# ML estimates for materials that may not exist (not calculations)

- Li3AlGeO5(001) surface (space group Pna2_1, #33), from the bulk band edges: ML-r2SCAN VBM depth below vacuum 6.66 eV
- Bi2OTe2 (space group P4/nmm, #129), Bi diffusion via vacancies, ion charge: 3, path: the easiest: ML-r2SCAN+rVV10 on a learned potential's paths diffusion barrier 0.92 eV
- CaCdO2(10-17) surface (space group R-3m, #166), from the bulk band edges: ML-r2SCAN VBM depth below vacuum 4.80 eV
- InSb0.1875As0.8125/Ga0.1875Al0.8125Sb, (001) orientation, at the in-plane lattice constant of GaAs: ML-HSE06 + SOC (remark: this method failed a lab check) valence band offset Ev(InAs0.8125Sb0.1875) − Ev(Al0.8125Ga0.1875Sb) -0.16 eV